Predictions of a model fitted to DFT.

At the ML-r²SCAN+rVV10 shifted to the HSE06 gap level, Cd3In2Se6 (R3) shows a refractive index n (λ → ∞) of 2.54. At the ML-r²SCAN+rVV10 shifted to the HSE06 gap level, C22H22MgN8O6S2 (P-1, #2) shows a refractive index n (λ → ∞) of 1.79. According to ML-r²SCAN shifted to the HSE06 gap, Cs2U2MoO10 (P21/c, #14) has a refractive index n (λ → ∞) of 1.93. According to ML-r²SCAN shifted to the HSE06 gap, Na2Mg2Be3F12 (P213, #198) has a refractive index n (λ → ∞) of 1.370. According to ML-r²SCAN shifted to the HSE06 gap+SOC, Li2Te3MoF2 (Pmmn, #59) has a refractive index n (λ → ∞) of 3.53. According to ML-r²SCAN+rVV10 shifted to the HSE06 gap, ordered In0.5Ga0.25Al0.25S (I-4, #82) has a refractive index n (λ → ∞) of 2.70. At the ML-r²SCAN shifted to the HSE06 gap level, ordered Sr0.5Ca0.5AgCl3 (P21/c, #14) shows a refractive index n (λ → ∞) of 1.77. According to ML-r²SCAN shifted to the HSE06 gap+SOC, ordered RbMgBr0.5Cl2.5 (P4/mmm, #123) has a refractive index n (λ → ∞) of 1.70. At the ML-r²SCAN+U shifted to the HSE06 gap level, Bi2Mg7O10 (P21, #4) shows a refractive index n (λ → ∞) of 2.02. At the ML-r²SCAN shifted to the HSE06 gap level, KSnO(VO4) (Pna21) shows a refractive index n (λ → ∞) of 1.84. According to ML-r²SCAN+rVV10 shifted to the HSE06 gap, PuTl7SnS6 (R3) has a refractive index n (λ → ∞) of 2.96. According to ML-r²SCAN+rVV10 shifted to the HSE06 gap, K3Ag3Te3S2 (P1, #1) has a refractive index n (λ → ∞) of 2.78. According to ML-r²SCAN shifted to the HSE06 gap, Bi2ZnSnO6 (R3, #146) has a refractive index n (λ → ∞) of 2.27. According to ML-r²SCAN+U+rVV10 shifted to the HSE06 gap, Be5AuO12 (Fddd) has a refractive index n (λ → ∞) of 1.90. At the ML-r²SCAN+U shifted to the HSE06 gap level, CaNi(SeO4)2 (R-3, #148) shows a refractive index n (λ → ∞) of 1.84. At the ML-r²SCAN+rVV10 shifted to the HSE06 gap level, ordered Cs0.25K0.25Rb0.5I (P2/m, #10) shows a refractive index n (λ → ∞) of 1.70. At the ML-r²SCAN+rVV10 shifted to the HSE06 gap level, KCeCuTe3 (Cmcm) shows a refractive index n (λ → ∞) of 2.99. At the ML-r²SCAN shifted to the HSE06 gap level, CaAuO2 (C2/m, #12) shows a refractive index n (λ → ∞) of 2.47. According to ML-r²SCAN shifted to the HSE06 gap, FrNa4F7 (P1, #1) has a refractive index n (λ → ∞) of 1.486. According to ML-r²SCAN+U shifted to the HSE06 gap, Gd7ScMo6O30 (R-3, #148) has a refractive index n (λ → ∞) of 2.19. At the ML-r²SCAN shifted to the HSE06 gap level, KEuO2 (Pbam, #55) shows a refractive index n (λ → ∞) of 1.82. According to ML-r²SCAN shifted to the HSE06 gap, Ag2TeO3 (P21/c) has a refractive index n (λ → ∞) of 2.21. At the ML-r²SCAN+U shifted to the HSE06 gap level, K2TlMoF6 (P21/c, #14) shows a refractive index n (λ → ∞) of 1.61. At the ML-r²SCAN+rVV10 shifted to the HSE06 gap level, KCu2Bi (Fm-3m, #225) shows a refractive index n (λ → ∞) of 3.57.